Estimated by a model fitted to DFT

Task: estimate the ML-predicted hybrid DFT (HSE06) result for the complex formed by a C substitutional on O and a Ge substitutional on Ga in beta-gallium oxide (C2/m).
Answer: pairing energy ((C_{O}-Ge_{Ga})[0] from C_{O}[-1] + Ge_{Ga}[+1], positive = bound) 0.9 eV

Q: What does estimated hybrid DFT (HSE06) give for the complex formed by an As substitutional on C and interstitial C in 4H-silicon carbide?
A: The pairing energy (EF at midgap, positive = bound) is 0.08 eV.

Task: estimate the ML-predicted hybrid DFT (HSE06) result for the complex formed by an In substitutional on Al and Be in an interstitial position in corundum (alumina) (remark: shallow levels aren't counted).
Answer: acceptor ionization energy (0/-1) 7.45 eV

Task: estimate the surrogate hybrid DFT (HSE06) result for Sr on Zr's site next to interstitial Cu in monoclinic ZrO2 (P21/c).
Answer: pairing energy ((Sr_{Zr}-Cuᵢ)[-1] from Sr_{Zr}[-2] + Cuᵢ[+1], positive = bound) 0.65 eV

Q: What does surrogate hybrid DFT (HSE06) give for the complex formed by a C substitutional on Al and a Li substitutional on Al in wurtzite aluminum nitride (P6₃mc) (remark: shallow levels aren't counted)?
A: The (+2/+1) thermodynamic transition level above the valence band edge is 0.27 eV.

Q: What does ML-hybrid DFT (HSE06) give for Sr on Ga's site next to interstitial Li in zinc-blende GaAs (F-43m)?
A: The pairing energy (EF at midgap, positive = bound) is 0.49 eV.

Q: What does ML-predicted hybrid DFT (HSE06) give for the complex formed by a B substitutional on In and a S substitutional on P in zincblende indium phosphide (F4̄3m)?
A: The pairing energy ((B_{In}-S_{P})[+1] from B_{In}[0] + S_{P}[+1], positive = bound) is -0.06 eV.

Task: estimate the ML-hybrid DFT (HSE06) result for the complex formed by Zn on a lattice site and N in an interstitial position in diamond cubic silicon (Fd3̄m).
Answer: pairing energy ((Zn_{Si}-Nᵢ)[-1] from Zn_{Si}[-1] + Nᵢ[0], positive = bound) 1.57 eV

Q: What does ML-estimated hybrid DFT (HSE06) give for the complex formed by a Fe substitutional on Zn and a Li substitutional on Zn in cubic zinc telluride?
A: The pairing energy ((Fe_{Zn}-Li_{Zn})[-1] from Fe_{Zn}[0] + Li_{Zn}[-1], positive = bound) is 0.05 eV.

Q: What does ML-estimated hybrid DFT (HSE06) give for the complex formed by Cu in an interstitial position and H in an interstitial position in m-hafnium oxide (remark: shallow levels aren't counted)?
A: The (+2/0) thermodynamic transition level above the valence band edge is 3.64 eV.

Q: What does estimated hybrid DFT (HSE06) give for the complex formed by a Ca substitutional on In and interstitial O in cubic indium oxide?
A: The pairing energy (neutral pair from neutral constituents, positive = bound) is 1.51 eV.

Task: estimate the ML-predicted DFT (r2SCAN) result for diffusion of interstitial Cr in hexagonal boron nitride (singly positive).
Answer: migration barrier 0.24 eV

Q: What does estimated hybrid DFT (HSE06) give for the complex formed by an Al substitutional on Ga and Fe in an interstitial position in wurtzite gallium nitride?
A: The pairing energy ((Al_{Ga}-Feᵢ)[+2] from Al_{Ga}[0] + Feᵢ[+2], positive = bound) is 0.04 eV.

Q: What does ML-estimated hybrid DFT (HSE06) give for Al on Ge's site next to interstitial Be in diamond-cubic Ge (Fd-3m)?
A: The pairing energy ((Al_{Ge}-Beᵢ)[-1] from Al_{Ge}[-1] + Beᵢ[0], positive = bound) is 0.32 eV.

Task: estimate the estimated hybrid DFT (HSE06) result for P migration by the interstitial mechanism in ZnSe (F-43m) (zinc-blende, charge 0).
Answer: migration barrier 0.81 eV

Task: estimate the ML-predicted hybrid DFT (HSE06) result for Al on Si's site next to O on N's site in beta-Si3N4 (P63/m).
Answer: pairing energy ((Al_{Si}-O_{N})[-2] from Al_{Si}[-1] + O_{N}[-1], positive = bound) -0.38 eV